ML estimates for possibly hypothetical materials (not simulated directly).

With ML-HSE06 + SOC, we obtain for the ZnMgSe (Zn content 93.75%)/Al0.25Ga0.75As0.375P0.625 heterojunction, strained to GaAs (001) (remark: this method failed a lab check) a CBO (Al0.25Ga0.75As0.375P0.625 relative to Zn0.9375Mg0.0625Se) of 0.12 eV.
Calculations on the InGaP (In content 93.75%)/In0.5Al0.3125Ga0.1875As heterojunction, strained to InP (001) with ML-HSE06 + SOC (remark: this method failed a lab check) yield a CBO (In0.5Al0.3125Ga0.1875As relative to In0.9375Ga0.0625P) of 0.01 eV.
Calculations on the AlGaN (Al content 25%)/InGaN (In content 6.25%) heterojunction, strained to GaN (0001) with ML-HSE06 + SOC (remark: this method failed a lab check) yield a CBO (In0.0625Ga0.9375N relative to Al0.25Ga0.75N) of -0.46 eV.
Calculations on Si0.4375Ge0.4375Sn0.125/Ge on Si0.84375Ge0.15625(110) with ML-HSE06 + SOC (remark: this method failed a lab check) yield a CBO (Ge relative to Si0.4375Ge0.4375Sn0.125) of 0.30 eV.
Calculations on the InAsP (P content 62.5%)/Hg0.375Cd0.375Mg0.25S0.625Se0.375 heterojunction, strained to ZnTe (001) with ML-HSE06 + SOC (remark: this method failed a lab check) yield a CBO (Hg0.375Cd0.375Mg0.25S0.625Se0.375 relative to InAs0.375P0.625) of -0.11 eV.
Calculations on the AlAsSb (Sb content 56.25%)/AlAs heterojunction, strained to In0.75Al0.25P (001) with ML-HSE06 + SOC (remark: this method failed a lab check) yield a CBO (AlAs relative to AlAs0.4375Sb0.5625) of -0.18 eV.
With ML-HSE06 + SOC, we obtain for Al0.125Ga0.875As/Zn0.9375Mg0.0625Se on In0.25Ga0.75As(110) (remark: this method failed a lab check) a CBO (Zn0.9375Mg0.0625Se relative to Al0.125Ga0.875As) of 0.10 eV.
With ML-HSE06 + SOC, we obtain for ZnSe/Al0.375Ga0.625As on Si0.0625Ge0.9375(110) (remark: this method failed a lab check) a CBO (Al0.375Ga0.625As relative to ZnSe) of 0.30 eV.